Neural-network predictions (not simulated directly):

Crystal & Symmetry & System & Method & Remark & Result \\
\hline
Ru₃As₂ & C2/m, No. 12 & - & ML-r2SCAN+rVV10 & - & predicted bandgap 0.00 eV \\
Be₃HgSe₄ & Pmn2₁, No. 31 & at a temperature of 300 K & ML-r2SCAN+rVV10 & - & isotopically pure lattice thermal conductivity 5.4 W/m·K \\
P2₁2₁2₁ KAs (001) grown on I-42d MgGeP₂ (001) & - & - & ML-r2SCAN+rVV10 & this method failed a lab check & work of separation W_sep 0.77 J m⁻² \\
amorphous S₅₅Se₂₀Ge₁₉Sn₆ & - & - & ML-r2SCAN with HSE06's shift & a learned potential made the glass; this method failed a lab check & predicted Tauc gap 1.95 eV \\